According to an ML model of a dielectric-dependent hybrid + spin-orbit coupling, a LaSc0.75In0.25O3/NaSbO3 heterostructure, pseudomorphic on LaScO3(001) (remark: this method failed a lab check) has a conduction band offset Ec(NaSbO3) − Ec(LaSc0.75In0.25O3) of -4.04 eV.
At the ML model of a dielectric-dependent hybrid + spin-orbit coupling level, β-Al1.25In0.5Ga0.25O3/β-In0.25Ga1.75O3 on β-Al0.75In0.25GaO3(001) (remark: this method failed a lab check) shows a conduction band offset Ec(β-In0.25Ga1.75O3) − Ec(β-Al1.25In0.5Ga0.25O3) of -0.58 eV.
According to an ML model of a dielectric-dependent hybrid + spin-orbit coupling, a β-Al0.25In0.5Ga1.25O3/β-(In0.125Ga0.875)2O3 heterostructure, pseudomorphic on β-Al0.75In0.25GaO3(010) (remark: this method failed a lab check) has a conduction band offset Ec(β-In0.25Ga1.75O3) − Ec(β-Al0.25In0.5Ga1.25O3) of 0.07 eV.
According to an ML model of a dielectric-dependent hybrid + spin-orbit coupling, a Na0.5Ag0.5NbO3/K0.5Na0.5SbO3 heterostructure, pseudomorphic on LaAl0.5Ga0.5O3(001) (remark: this method failed a lab check) has a conduction band offset Ec(K0.5Na0.5SbO3) − Ec(Na0.5Ag0.5NbO3) of -0.94 eV.
According to an ML model of a dielectric-dependent hybrid + spin-orbit coupling, a PbHf0.75Ti0.25O3/PbZr0.5Sn0.5O3 heterostructure, pseudomorphic on KTaO3(001) (remark: this method failed a lab check) has a conduction band offset Ec(PbZr0.5Sn0.5O3) − Ec(PbHf0.75Ti0.25O3) of -0.11 eV.
According to an ML model of a dielectric-dependent hybrid + spin-orbit coupling, a La0.5Y0.5Al0.5In0.5O3/LaScO3 heterostructure, pseudomorphic on La0.5Y0.5ScO3(001) (remark: this method failed a lab check) has a conduction band offset Ec(LaScO3) − Ec(La0.5Y0.5Al0.5In0.5O3) of 0.17 eV.
According to an ML model of a dielectric-dependent hybrid + spin-orbit coupling, PbZr0.25Ti0.75O3/AgNbO3 on SrSn0.75Ti0.25O3(001) (remark: this method failed a lab check) has a conduction band offset Ec(AgNbO3) − Ec(PbZr0.25Ti0.75O3) of -0.38 eV.
According to an ML model of a dielectric-dependent hybrid + spin-orbit coupling, a SrSnO3/Ba0.5Sr0.5Hf0.75Ti0.25O3 heterostructure, pseudomorphic on BaSnO3(001) (remark: this method failed a lab check) has a conduction band offset Ec(Ba0.5Sr0.5Hf0.75Ti0.25O3) − Ec(SrSnO3) of 0.97 eV.
According to an ML model of a dielectric-dependent hybrid + spin-orbit coupling, a β-AlIn0.5Ga0.5O3/β-(Al0.375Ga0.625)2O3 heterostructure, pseudomorphic on β-Al0.25Ga1.75O3(010) (remark: this method failed a lab check) has a conduction band offset Ec(β-Al0.75Ga1.25O3) − Ec(β-AlIn0.5Ga0.5O3) of 0.79 eV.
According to an ML model of a dielectric-dependent hybrid + spin-orbit coupling, Sr0.5Ca0.5Zr0.5Ti0.5O3/KTaO3 on GdScO3(001) (remark: this method failed a lab check) has a conduction band offset Ec(KTaO3) − Ec(Sr0.5Ca0.5Zr0.5Ti0.5O3) of -0.83 eV.
At the ML model of a dielectric-dependent hybrid + spin-orbit coupling level, β-Al0.5In0.5GaO3/β-Al1.25Ga0.75O3 on β-Al0.5Ga1.5O3(001) (remark: this method failed a lab check) shows a conduction band offset Ec(β-Al1.25Ga0.75O3) − Ec(β-Al0.5In0.5GaO3) of 1.22 eV.
At the ML model of a dielectric-dependent hybrid + spin-orbit coupling level, a PbZr0.5Ti0.5O3/Ca0.5Pb0.5Sn0.5Ti0.5O3 heterostructure, pseudomorphic on SrSnO3(001) (remark: this method failed a lab check) shows a conduction band offset Ec(Ca0.5Pb0.5Sn0.5Ti0.5O3) − Ec(PbZr0.5Ti0.5O3) of 0.31 eV.